Estimates for ideal, clean interfaces

With ML-predicted r2SCAN+rVV10, we obtain for the cubic PtAl(111)/trigonal InSiTe3(0001) interface (remark: this method failed a lab check: work of separation) an interfacial work of separation of 1.53 J m-2.
Calculations on the orthorhombic LiC(011)/cubic rubidium fluoride (100) interface with ML-predicted r2SCAN+rVV10 yield an interfacial work of separation of 0.33 J m-2.
Calculations on the tetragonal tungsten disilicide (110)/cubic MgAu(111) interface with ML-predicted r2SCAN+rVV10 yield an interfacial work of separation of 2.55 J m-2.
With ML-predicted r2SCAN+rVV10, we obtain for Cmcm Nb2B3(010) on R-3 Y6WO12(01-12) (remark: this method failed a lab check: work of separation) an interfacial work of separation of 1.74 J m-2.
With ML-predicted r2SCAN+rVV10, we obtain for the monoclinic CuAl(001)/cubic potassium magnesium fluoride (100) interface (remark: this method failed a lab check: work of separation) an interfacial work of separation of 0.75 J m-2.
With ML-predicted r2SCAN+rVV10, we obtain for P4/nmm Ta2Se(001) on Fm-3m SrO(100) (remark: this method failed a lab check: work of separation) an interfacial work of separation of 0.44 J m-2.
With ML-predicted r2SCAN+rVV10, we obtain for the hexagonal Mn5Ge3(10-10)/CrB-type nickel monoboride (110) interface an interfacial work of separation of 2.89 J m-2.
Calculations on I41/a CaWO4(112) on R-3 YI3(0001) with ML-predicted r2SCAN+rVV10 yield an interfacial work of separation of 0.24 J m-2.
Calculations on the body-centered cubic tungsten(100)/hexagonal yttrium diboride (11-20) interface with ML-predicted r2SCAN+rVV10 yield an interfacial work of separation of 4.31 J m-2.
With ML-predicted r2SCAN+rVV10, we obtain for Cmc21 BaMgF4(010) on Pmmm KAuO2(010) an interfacial work of separation of 0.34 J m-2.
With ML-predicted r2SCAN+rVV10, we obtain for the WC-type zirconium monotelluride (10-11)/hexagonal BaAg5(11-21) interface an interfacial work of separation of 1.68 J m-2.
Calculations on the cubic MgPd(110)/wurtz-stannite AgCd2GaS4(100) interface with ML-predicted r2SCAN+rVV10 (remark: this method failed a lab check: work of separation) yield an interfacial work of separation of 1.3 J m-2.
With ML-predicted r2SCAN+rVV10, we obtain for barium(110) bonded to divanadium carbide (110) (ζ-Fe2N type) (remark: this method has passed no lab check, and failed one on pairs that react) an interfacial work of separation of 1.98 J m-2.
Calculations on the NaCl-type gadolinium antimonide (100)/γ-Ni(111) interface with ML-predicted r2SCAN+rVV10 yield an interfacial work of separation of 2.59 J m-2.
Calculations on the tetragonal krypton difluoride (112)/cubic cesium fluoride (110) interface with ML-predicted r2SCAN+rVV10 yield an interfacial work of separation of 0.46 J m-2.
With ML-predicted r2SCAN+rVV10, we obtain for the face-centered cubic gold(111)/orthorhombic SrCaGe(100) interface (remark: this method failed a lab check: work of separation) an interfacial work of separation of 1.75 J m-2.
With ML-predicted r2SCAN+rVV10, we obtain for Fm-3m Ca(110) on P63/mmc Hf(0001) an interfacial work of separation of 1.74 J m-2.
With ML-predicted r2SCAN+rVV10, we obtain for the orthorhombic CaAg(111)/B2 NdZn(110) interface an interfacial work of separation of 1.62 J m-2.
Calculations on the tetragonal dicobalt boride (110)/monoclinic tantalum pentoxide (110) interface with ML-predicted r2SCAN+rVV10 (remark: this method failed a lab check: work of separation) yield an interfacial work of separation of 1.67 J m-2.
With ML-predicted r2SCAN+rVV10, we obtain for the tetragonal dimolybdenum nitride (001)/tetragonal copper dialuminide (211) interface an interfacial work of separation of 2.81 J m-2.
With ML-predicted r2SCAN+rVV10, we obtain for Fm-3m HfO2(111) on R-3 Ba2BiSbO6(0001) an interfacial work of separation of 0.43 J m-2.
Calculations on the orthorhombic CaAg(001)/cubic scandium arsenide (100) interface with ML-predicted r2SCAN+rVV10 yield an interfacial work of separation of 1.31 J m-2.
With ML-predicted r2SCAN+rVV10, we obtain for the orthorhombic Ba2PdF6(100)/half-Heusler ZrCoBi(100) interface an interfacial work of separation of 1.55 J m-2.
Calculations on the hexagonal YCu5(10-10)/tetragonal CsAgO(101) interface with ML-predicted r2SCAN+rVV10 (remark: this method failed a lab check: work of separation) yield an interfacial work of separation of 0.93 J m-2.
Calculations on silver(001) bonded to yttrium monosilicide (010) (CrB type) with ML-predicted r2SCAN+rVV10 (remark: this method has passed no lab check, and failed one on pairs that react) yield an interfacial work of separation of 1.8 J m-2.
Calculations on I4/mcm Zr2Ni(110) on Fm-3m KF(100) with ML-predicted r2SCAN+rVV10 (remark: this method failed a lab check: work of separation) yield an interfacial work of separation of 0.86 J m-2.
With ML-predicted r2SCAN+rVV10, we obtain for Im-3m W(110) on Fd-3m ScNi2(111) an interfacial work of separation of 4.97 J m-2.
Calculations on R-3m MoB2(01-12) on Pm-3m ThRh3(111) with ML-predicted r2SCAN+rVV10 yield an interfacial work of separation of 3.97 J m-2.
Calculations on R-3c Ga2O3(0001) on R-3c NaNO3(0001) with ML-predicted r2SCAN+rVV10 yield an interfacial work of separation of 0.54 J m-2.
With ML-predicted r2SCAN+rVV10, we obtain for CuPd(110) bonded to Al-terminated Ta2AlC(0001) (211 MAX type) (remark: this method has passed no lab check, and failed one on pairs that react) an interfacial work of separation of 4.18 J m-2.
Calculations on Fm-3m Ag(110) on Pmn21 Cu2HgSiS4(010) with ML-predicted r2SCAN+rVV10 (remark: this method failed a lab check: work of separation) yield an interfacial work of separation of 0.83 J m-2.
With ML-predicted r2SCAN+rVV10, we obtain for Pm-3n Mo3Ga(110) on P21/m Nb2Se3(10-1) an interfacial work of separation of 2.3 J m-2.